Estimates for ideal, clean interfaces

With ML-estimated r2SCAN+rVV10, we obtain for the B32 LiGa(111)/tetragonal Ta2Ni(110) interface a work of separation of 3 J/m².
With ML-estimated r2SCAN+rVV10, we obtain for the tetragonal Pt2Si(112)/columbite-type MgNb2O6(010) interface (remark: this method failed a lab check: work of separation) a work of separation of 0.97 J/m².
With ML-estimated r2SCAN+rVV10, we obtain for the tetragonal FeNi(101)/cubic Mo3Si(100) interface a work of separation of 4.39 J/m².
With ML-estimated r2SCAN+rVV10, we obtain for the orthorhombic CoB(210)/orthorhombic Rb2S3(010) interface (remark: this method failed a lab check: work of separation) a work of separation of 1.29 J/m².
Calculations on Pnma GdScO3(001) on P-4m2 AlInAs2(100) [zincblende (110)] with ML-estimated r2SCAN+rVV10 yield a work of separation of 1.96 J/m².
With ML-estimated r2SCAN+rVV10, we obtain for Cmcm Pd3Te2(110) on P-3m1 La2O3(0001) (remark: this method failed a lab check: work of separation) a work of separation of 0.83 J/m².
Calculations on the CsCl-type TbMg(100)/rhombohedral Bi(0001) interface with ML-estimated r2SCAN+rVV10 yield a work of separation of 1.83 J/m².
With ML-estimated r2SCAN+rVV10, we obtain for P42/mnm RuO2(101) on Pnnm FeAs2(010) (remark: this method failed a lab check: work of separation) a work of separation of 1.36 J/m².
With ML-estimated r2SCAN+rVV10, we obtain for the body-centered cubic Nb(100)/rhombohedral NaTlO2(10-14) interface (remark: this method failed a lab check: work of separation) a work of separation of 4.27 J/m².
With ML-estimated r2SCAN+rVV10, we obtain for the rhombohedral NaInSe2(01-12)/cubic CdS(110) interface a work of separation of 0.37 J/m².
With ML-estimated r2SCAN+rVV10, we obtain for the hexagonal Nb2AlC(0001)/tetragonal BaNb4O6(100) interface a work of separation of 3.6 J/m².
With ML-estimated r2SCAN+rVV10, we obtain for the α-CaF2(111)/tetragonal Ag2BaGeS4(100) interface a work of separation of 0.46 J/m².